ML estimates for known or invented materials:

With ML-r²SCAN+rVV10, we obtain for Os(0001) on BaO-ended BaSnO3(001) (cubic perovskite structure) (remark: this method failed a lab check) an interfacial cleavage energy of 0.75 J/m².

Calculations on Ti(0001) on NaF(110) (rock salt structure) with ML-r²SCAN+rVV10 (remark: this method failed a lab check) yield an interfacial cleavage energy of 1.23 J/m².

With ML-r²SCAN+rVV10, we obtain for Ag(111) on Li2SiO3(100) (lithium metasilicate type) (remark: this method failed a lab check) an interfacial cleavage energy of 0.44 J/m².

Calculations on Sn(100) on Mg2SiO4(100) (olivine structure) with ML-r²SCAN+rVV10 (remark: this method failed a lab check) yield an interfacial cleavage energy of 0.58 J/m².

Calculations on Rh(001) on W2C(101) (ζ-Fe2N type) with ML-r²SCAN+rVV10 (remark: this method failed a lab check) yield an interfacial cleavage energy of 4.94 J/m².

Calculations on Pt(111) on RuSi(110) (caesium chloride type) with ML-r²SCAN+rVV10 (remark: this method failed a lab check) yield an interfacial cleavage energy of 4.24 J/m².

Calculations on Ti(0001) on N-ended Ta2N(0001) (ε-Fe2N structure) with ML-r²SCAN+rVV10 (remark: this method failed a lab check) yield an interfacial cleavage energy of 5.76 J/m².

Calculations on Cr(110) on CaMoO4(001) (scheelite type) with ML-r²SCAN+rVV10 (remark: this method failed a lab check) yield an interfacial cleavage energy of 1.77 J/m².

With ML-r²SCAN+rVV10, we obtain for Ag(001) on NaTaO3(001) (orthorhombic perovskite type) (remark: this method failed a lab check) an interfacial cleavage energy of 0.63 J/m².

Calculations on V(110) on B-ended Ta2B(001) (CuAl2 structure) with ML-r²SCAN+rVV10 (remark: this method failed a lab check) yield an interfacial cleavage energy of 5.65 J/m².

With ML-r²SCAN+rVV10, we obtain for Sn(100) on ZrO2(−111) (baddeleyite structure) (remark: this method failed a lab check) an interfacial cleavage energy of 0.57 J/m².

With ML-r²SCAN+rVV10, we obtain for Cd(0001) on SiO2(100) (rutile structure) (remark: this method failed a lab check) an interfacial cleavage energy of 0.30 J/m².

With ML-r²SCAN+rVV10, we obtain for Sn(100) on LiTaO3(11−20) (lithium niobate type) (remark: this method failed a lab check) an interfacial cleavage energy of 0.52 J/m².

With ML-r²SCAN+rVV10, we obtain for Rh(001) on K-ended KMgF3(001) (cubic perovskite type) (remark: this method failed a lab check) an interfacial cleavage energy of 0.38 J/m².

Calculations on Cd(0001) on ZrO2-ended BaZrO3(001) (cubic perovskite type) with ML-r²SCAN+rVV10 (remark: this method failed a lab check) yield an interfacial cleavage energy of 0.65 J/m².

Calculations on TiAl(101) on WSi2(101) (molybdenum disilicide structure) with ML-r²SCAN+rVV10 (remark: this method failed a lab check) yield an interfacial cleavage energy of 3.60 J/m².